Estimates from a network trained on simulations for possibly hypothetical materials.

SiZrN (0001) surface (R3m, #160)
functional: ML-RPBE
H adsorption energy (RPBE): -0.4 eV

Ba9Ag8SnPd6 (010) surface (Cmmm, #65)
functional: ML-r2SCAN
vacuum work function: 2.2 eV

amorphous 88HfO2·9ZrO2·3GeO2
functional: ML-r2SCAN+rVV10
remark: a learned potential made the glass
ΔE_form: -3.7 eV per atom

Cu(Y) alloy at 700 K
functional: ML-r2SCAN
grain-boundary segregation free energy ΔG_seg: -1.4 eV

Al (111) bonded to SrMoO4 (112)
functional: ML-r2SCAN+rVV10 with HSE06 band edges
Ec − EF at the interface: 0.6 eV

a-Al2O3–Sr3Ta interface
functional: ML-r2SCAN
remark: a learned potential made the glass; this method failed a lab check
effective work function of the metal on the dielectric: 3.3 eV

BaU2S5 (P2_1/c, #14)
functional: ML-HSE06
electronic dielectric constant: 7.3

CaNbV2S2O4 (R-3m)
functional: ML-r2SCAN, with HSE06's ε∞
total (electronic + ionic) dielectric constant: 16

CuMg4O5 (P-1, #2)
functional: ML-r2SCAN+U
estimated Eg: 1.8 eV

Be2Fe/ZnO (0001) Schottky contact
functional: ML-r2SCAN with HSE06 band edges
remark: this method failed a lab check
Ec − EF at the interface: -0.9 eV

K5Al3Ga2Si20Te50 (P1, #1)
functional: ML-r2SCAN+rVV10
formation enthalpy: -0.3 eV per atom

Fm-3m Ac(100) on Ia-3d Y3Al5O12(110)
functional: ML-r2SCAN+rVV10 with HSE06 band edges
remark: this method failed a lab check
Ec − EF at the interface: 1.3 eV

Fm-3m KF (100)/R-3c TeO3 (10-11) junction
functional: ML-r2SCAN+rVV10
remark: this method failed a lab check
work of separation: 0.6 J/m2

Cu(SbF6)2 (P4/mmm, #123), calculated at 300 K
functional: ML-r2SCAN+rVV10
kL (no isotope scattering): 1.3 W m-1 K-1

Ba2CdSe3 (Pnma, #62)
functional: ML-r2SCAN+rVV10
average electron effective mass: 0.3 m0

amorphous Al43Hf38Zr19 oxide
functional: ML-r2SCAN+rVV10
remark: a learned potential made the glass
Young's modulus: 150 GPa

Er3Si5 on AlGaN2(000-1)
functional: ML-r2SCAN
interfacial energy γ: 0.1 J/m2

CsLuO2 (R-3m, #166)
functional: ML-r2SCAN+rVV10
formation enthalpy: -2.9 eV per atom

half-Heusler yttrium platinum antimonide
functional: ML-r2SCAN
remark: without LO-TO splitting
highest optical phonon frequency at Γ: 175 cm-1

amorphous Ta41Si33La26 oxide
functional: an ML model of a learned potential
dens.: 5.6 g/cc

film of F-43m HoNiSb (110) on F-43m YPtSb (110)
functional: ML-r2SCAN+rVV10 with HSE06 band edges
remark: 4f levels left out
valence band offset Ev(HoNiSb) − Ev(YPtSb): -0.4 eV

P-6m2 ZrTe(10-11) on Pnma GeSe(100)
functional: ML-r2SCAN+rVV10 with HSE06 band edges
remark: this method failed a lab check
Ec − EF at the interface: 0.3 eV

AgCuHgGeS4 (I-4, #82), Li(Hg)
functional: ML-r2SCAN with HSE06 band edges
remark: further charges may be stable
(0/−1) defect level above the top of the valence band: 0.0 eV

ordered Si3.5Sn3.5Os5 (Imma, #74)
functional: ML-r2SCAN
free-carrier plasma frequency: 2.1 eV